Estimates from a network trained on simulations for materials that may not exist:

ML-HSE06 hybrid DFT run on low-pressure magnesium boronitride, substitutional Si on the B site (remark: further charges may be stable) finished: trap level Et − Ev (0/1-) = 1.41 eV
ML-HSE06 hybrid DFT run on Ga5As3S3 (Pmm2), N on S's site (remark: further charges may be stable) finished: trap level Et − Ev (0/1-) = 0.23 eV
ML-r²SCAN with HSE06 band edges run on orthorhombic K2Hf2Se5 (Cmc2_1), vacancy on the K sublattice (remark: further charges may be stable) finished: trap level Et − Ev (0/1-) = 0.17 eV
ML-r²SCAN+rVV10 with HSE06 band edges run on hexagonal gallium monoselenide (P-6m2), substitutional P on the Se site (remark: further charges may be stable) finished: trap level Et − Ev (0/1-) = 0.10 eV
ML-r²SCAN with HSE06 band edges run on monoclinic LiCuCO3 (P2_1/c), substitutional Ga on the Cu site (remark: further charges may be stable) finished: trap level Et − Ev (0/1-) = 2.27 eV
ML-r²SCAN with HSE06 band edges run on tetragonal silver selenogallate (I-42d), vacancy on the Ag sublattice (remark: further charges may be stable) finished: trap level Et − Ev (0/1-) = 0.03 eV
ML-HSE06 hybrid DFT run on triclinic NaGeTe2 (P-1), Ge antisite on the Na site (remark: further charges may be stable) finished: trap level Et − Ev (0/1-) = 0.95 eV
ML-HSE06 hybrid DFT run on rhombohedral silicon(IV) sulfide (R3m), S antisite on the Si site (remark: further charges may be stable) finished: trap level Et − Ev (0/1-) = 1.49 eV